## Sc<sub>3</sub>Al<sub>11</sub>Fe<sub>10</sub>Si<sub>8</sub> in R-3, No. 148
ML-DFT (PBEsol) results
phonon-limited resistivity at 300 K: 145 μΩ cm

## Mn2FeGe2Os in R-3m
ML-r2SCAN meta-GGA results
phonon-limited resistivity at 300 K: 60 μΩ cm

## ZrNb<sub>3</sub>Mo<sub>16</sub>N<sub>12</sub> in P4/mmm, No. 123
ML-DFT (PBEsol) results
phonon-limited resistivity at 300 K: 27.2 μΩ cm

## TiTa2N3 in Immm
ML-r2SCAN meta-GGA results
phonon-limited resistivity at 300 K: 24.0 μΩ cm

## EuPdSb in P6<sub>3</sub>/mmc, No. 194
ML-DFT (PBEsol) results
phonon-limited resistivity at 300 K: 33.6 μΩ cm

## Cr<sub>6</sub>Rh<sub>5</sub>Pt in Immm, No. 71
ML-DFT (PBEsol) results
phonon-limited resistivity at 300 K: 29.4 μΩ cm

## NiCu<sub>3</sub> in Pm-3m, No. 221
ML-r2SCAN meta-GGA results
phonon-limited resistivity at 300 K: 2.89 μΩ cm

## FePt5 in Cmmm
ML-DFT (PBEsol) results
phonon-limited resistivity at 300 K: 11.9 μΩ cm

## WZnP<sub>2</sub> in P-3m1, No. 164
ML-PBEsol+SOC results
phonon-limited resistivity at 300 K: 34.8 μΩ cm

## Ti<sub>4</sub>CrIr<sub>3</sub> in P4/mmm, No. 123
ML-r2SCAN meta-GGA results
phonon-limited resistivity at 300 K: 24.4 μΩ cm

## Hf<sub>2</sub>TaBiPd<sub>7</sub>W<sub>3</sub> in Pnc2, No. 30
ML-PBEsol+SOC results
phonon-limited resistivity at 300 K: 34.5 μΩ cm

## Y3Mg3CuGaAl in P-6
ML-r2SCAN meta-GGA results
phonon-limited resistivity at 300 K: 44.2 μΩ cm

## ZnRu$_{5}$Ta$_{2}$B$_{2}$ in P4/mbm, tetragonal
ML-r2SCAN meta-GGA results
phonon-limited resistivity at 300 K: 48 μΩ cm

## ordered MgBeSi<sub>0.5</sub>Ge<sub>0.5</sub> in Cmmm, No. 65
ML-DFT (PBEsol) results
phonon-limited resistivity at 300 K: 28.6 μΩ cm

## Pr<sub>12</sub>Fe<sub>6</sub>Si in Im-3, No. 204
ML-r2SCAN meta-GGA results
phonon-limited resistivity at 300 K: 213 μΩ cm

## Ti2In2C in R-3m
ML-r2SCAN meta-GGA results
phonon-limited resistivity at 300 K: 18.0 μΩ cm

## NiRh<sub>3</sub>Al<sub>4</sub> in R3, No. 146
ML-r2SCAN meta-GGA results
phonon-limited resistivity at 300 K: 19.7 μΩ cm

## Sc<sub>5</sub>SnSi<sub>2</sub> in I4/mcm, No. 140
ML-r2SCAN meta-GGA results
phonon-limited resistivity at 300 K: 94 μΩ cm

## CaCe<sub>2</sub>N<sub>3</sub> in P6<sub>3</sub>/mmc, No. 194
ML-r2SCAN meta-GGA results
phonon-limited resistivity at 300 K: 144 μΩ cm

## PtZrNb4Sn3 in P4/nmm
ML-r2SCAN meta-GGA results
phonon-limited resistivity at 300 K: 52 μΩ cm

## TbYGe in Cmcm, No. 63
ML-r2SCAN meta-GGA results
phonon-limited resistivity at 300 K: 77 μΩ cm

## Ni<sub>3</sub>YSn<sub>2</sub> in P6/mmm, No. 191
ML-r2SCAN meta-GGA results
phonon-limited resistivity at 300 K: 21.0 μΩ cm

## ordered LaGa<sub>0.4</sub>Al<sub>0.6</sub> in Cmcm, No. 63
ML-r2SCAN meta-GGA results
phonon-limited resistivity at 300 K: 201 μΩ cm

## ZrCu2Sn in Fm-3m
ML-r2SCAN meta-GGA results
phonon-limited resistivity at 300 K: 26.8 μΩ cm

## ZrIr in Pm-3m
ML-r2SCAN meta-GGA results
phonon-limited resistivity at 300 K: 32.0 μΩ cm

## EuHgSn in P6<sub>3</sub>mc, No. 186
ML-r2SCAN meta-GGA results
phonon-limited resistivity at 300 K: 61 μΩ cm

## DyZnSi2Mo5 in Pbam
ML-r2SCAN meta-GGA results
phonon-limited resistivity at 300 K: 53 μΩ cm

## Ca<sub>2</sub>Ni<sub>12</sub>P<sub>7</sub> in P-6, No. 174
ML-r2SCAN meta-GGA results
phonon-limited resistivity at 300 K: 100 μΩ cm

## Ti6Al4VNi8 in I-42m
ML-r2SCAN meta-GGA results
phonon-limited resistivity at 300 K: 93 μΩ cm

## S4Nb3Sb in I4/mmm
ML-r2SCAN meta-GGA results
phonon-limited resistivity at 300 K: 87 μΩ cm

## TiPd<sub>4</sub> in Imma, No. 74
ML-r2SCAN meta-GGA results
phonon-limited resistivity at 300 K: 21.2 μΩ cm

## MgPd2 in Fd-3m
ML-r2SCAN meta-GGA results
phonon-limited resistivity at 300 K: 14.2 μΩ cm